Estimated by a model fitted to DFT

Within ML-predicted HSE06, substitutional Ga on the Zr site complexed with interstitial O in monoclinic zirconia (remark: shallow levels aren't counted) is found to have a transition level below conduction band (0/-1) of 3.75 eV.
Nb on Al's site next to interstitial O in wurtzite AlN in P63mc was studied in surrogate HSE06 (remark: shallow levels aren't counted), where its transition level below conduction band (-1/-2) equals 0.7 eV.
Substitutional C on the O site complexed with substitutional Cd on the Hf site in baddeleyite-type hafnium oxide was studied in estimated HSE06 (remark: shallow levels aren't counted), where its transition level below conduction band (-3/-4) equals 1.88 eV.
Within ML-HSE06, substitutional B on the Ga site complexed with substitutional Na on the In site in IGZO (InGaZnO4) in P2/m (alloy with ordered site occupancy) (remark: shallow levels aren't counted) is found to have a transition level below conduction band (0/-1) of 2.25 eV.
Substitutional Ba on the Si site complexed with substitutional vanadium on the Si site in zincblende Si0.5Ge0.5 (alloy with ordered site occupancy) was studied in surrogate HSE06 (remark: shallow levels aren't counted), where its transition level below conduction band (0/-1) equals 0.5 eV.
Ag on Ga's site next to Te on As's site in zinc-blende GaAs in F-43m was studied in ML-predicted HSE06 (remark: shallow levels aren't counted), where its transition level below conduction band (0/-1) equals 1.05 eV.
Substitutional S on the F site complexed with substitutional W on the Ca site in fluorite calcium fluoride was studied in ML-estimated HSE06 (remark: shallow levels aren't counted), where its transition level below conduction band (+1/0) equals 3.21 eV.
Within ML-estimated HSE06, substitutional C on the N site complexed with interstitial N in α-gallium nitride (remark: shallow levels aren't counted) is found to have a transition level below conduction band (+4/+3) of 2.87 eV.
Substitutional Al on the Ti site complexed with substitutional S on the O site in rutile (titanium dioxide) was studied in ML-HSE06 (remark: shallow levels aren't counted), where its transition level below conduction band (+3/+1) equals 1.9 eV.
Within ML-estimated HSE06, substitutional In on the Si site complexed with substitutional Mg on the Si site in β-silicon nitride (remark: shallow levels aren't counted) is found to have a transition level below conduction band (-2/-3) of 3.39 eV.
Substitutional Cd on the W site complexed with substitutional Cu on the W site in 2H-tungsten diselenide was studied in ML-estimated HSE06 (remark: shallow levels aren't counted), where its transition level below conduction band (-1/-2) equals 0.65 eV.
Within surrogate HSE06, Sn on Cu's site next to interstitial Co in Cu2O in Pn-3m (remark: shallow levels aren't counted) is found to have a transition level below conduction band (+2/+1) of 1.43 eV.
Within estimated HSE06, Be on Ge's site next to Si on Ge's site in α-quartz GeO2 in P3121 (remark: shallow levels aren't counted) is found to have a transition level below conduction band (0/-1) of 2.97 eV.
Within ML-predicted HSE06, substitutional Cu on the Zr site complexed with substitutional Te on the O site in zircon (ZrSiO4) (remark: shallow levels aren't counted) is found to have a transition level below conduction band (-2/-3) of 2.61 eV.